Surrogate-model predictions for real and hypothetical materials:

## Ti2ON2 (#1), O_N defect, in the growth that favours it most
ML-r²SCAN with HSE06 band edges results
remark: further charges may be stable
defect formation energy E^f for a mid-gap Fermi level: -0.89 eV

## melt-quenched amorphous SiTiBOx (Si:Ti:B = 57:24:19)
ML-r²SCAN with HSE06's shift results
remark: a learned potential made the glass; this method failed a lab check
estimated Tauc band gap: 4.89 eV

## KTaO3/BaHf0.25Sn0.75O3 on SrTiO3(001)
an ML model of a dielectric-dependent hybrid+SOC results
remark: this method failed a lab check
valence-band offset (KTaO3 minus BaHf0.25Sn0.75O3): 0.19 eV

## amorphous Ba0.8La0.2O1.1 on monolayer MoTe2
ML-r²SCAN with hybrid band edges results
remark: a learned potential made the glass; this method failed a lab check
conduction-band offset (Ba0.8La0.2O1.1 minus MoTe2): 2.44 eV

## Y8As4SbS3 (#166)
ML-r²SCAN results
B0: 84 GPa

## MgZnIn4Ge2N8 (#6), (001) surface plane
ML-r²SCAN results
surface formation energy: 1.61 J m-2

## NaBiSn2S4 (#42)
ML-r²SCAN results
ΔHf: -0.64 eV atom⁻¹

## Ag3TaS4 (#215), Ti_Ta defect
ML-DD-RSH-CAM results
remark: further charges may be stable
acceptor ionization energy (0/1−): 0.76 eV

## film of LiF(100) [Fm-3m] on NdSF(001) [P4/nmm]
ML-r²SCAN+rVV10 with HSE06 band edges results
remark: 4f levels left out
valence-band offset (LiF minus NdSF): -2.88 eV

## Cu2MgGeTeS3 (#8), V_Te defect
ML-HSE06 results
remark: further charges may be stable
acceptor ionization energy (0/1−): 1.31 eV

## Cr(110) on Si-ended CoSi(111) (FeSi structure)
ML-r²SCAN+rVV10 results
remark: this method failed a lab check
interfacial cleavage energy: 4.11 J m-2

## Ni5LaAl2 (#65)
ML-r²SCAN results
B0: 135 GPa

## In0.8Pr0.2O0.91Ba0.39/GaN stack
ML-r²SCAN with hybrid band edges results
remark: a learned potential made the glass; this method failed a lab check; 4f levels left out
conduction-band offset (In0.8Pr0.2O0.91Ba0.39 minus GaN): -0.34 eV

## Pr6Fe13Tl (#1), Fe vacancy diffusion, path: the easiest
ML-r²SCAN on a learned potential's paths results
diffusion barrier: 0.96 eV

## CoGeO(PO4) (#148)
ML-r²SCAN+U results
remark: without LO-TO splitting
maximum zone-center phonon frequency (no LO-TO splitting): 1108 cm^-1

## 1L BiOCl/Ru(11-20) interface
ML-r²SCAN+rVV10 with HSE06 band edges results
remark: this method failed a lab check
electron barrier height: -0.35 eV